Estimated by a model fitted to DFT

alpha-Al2O3 in R-3c, Sr-on-Al substitution directly beside the Sr_Al substitutional defect; ML-predicted HSE06 (remark: shallow levels aren't counted); transition level above valence band (-1/-2): 1.94 eV
α-quartz SiO2, complex of one F atom in an interstitial position and K occupying one Si site at nearest-neighbour separation; surrogate HSE06; binding energy evaluated at mid-gap: 0.44 eV
SiC in F-43m, Cl_C–V_C complex with charge +3, 3C; ML-predicted r2SCAN; hopping barrier for long-range diffusion: 4.72 eV
rock-salt MgO, I_O substitution beside I at an O site; estimated HSE06; reaction energy gain for I_O(+1) + I_O(+1) → I_O–I_O(+2): -0.05 eV
wurtzite GaN in P63mc, P on Ga's site next to interstitial vanadium (V, which isn't a vacancy); ML-HSE06 hybrid DFT (remark: shallow levels aren't counted); (+/2+) CTL above the VBM: 2.2 eV
Si2N2O in Cmc21, B on Si's site next to interstitial vanadium (V, which isn't a vacancy); ML-predicted HSE06; complex binding energy (isolated defects minus complex) for B_Si^{-} + vanadium_i^{0} ⇌ (B_Si–vanadium_i)^{-}: 0.51 eV
monoclinic ZrO2 in P21/c, nearest-neighbour pair of Ba at a site normally held by Zr and Sb substituting for Zr; estimated HSE06 (remark: shallow levels aren't counted); +2/+1 level below the conduction band minimum: 4.7 eV
cubic diamond (C), complex of Ge on the C site and the C vacancy; estimated HSE06; E_B (neutral): 6.32 eV
HfSiO4 in I41/amd, Au migration by the interstitial mechanism, zircon-type, charge +3; ML-predicted r2SCAN; migration barrier: 0.88 eV
germanium, Cl on Ge's site next to Si on Ge's site; estimated HSE06; charge-conserving binding energy for Cl_Ge(-1) + Si_Ge(0) → Cl_Ge–Si_Ge(-1): 0.26 eV
silicon, +3 state of mobile interstitial Ta; ML-estimated r2SCAN; migration barrier: 1.78 eV
Cu2O, +3 state of the Bi interstitial, cuprite; estimated HSE06; hopping barrier for long-range diffusion: 0.88 eV
zinc-blende GaAs, B on Ga's site next to K on Ga's site; ML-estimated HSE06; binding energy (positive if they attract) (between neutral defects): 0.59 eV
InGaZnO4 in P2/m, Ag_Ga-Si_Ga complex, an ordered alloy; ML-HSE06; complex binding energy for total charge +2: 0.08 eV
monoclinic HfO2, titanium in place of one hafnium atom beside tantalum replacing a hafnium atom; surrogate HSE06; binding energy of the -1 complex: 0.12 eV
ZnO in P63mc, migration of interstitial germanium, wurtzite, charge 0; ML-predicted r2SCAN; diffusion barrier: 0.8 eV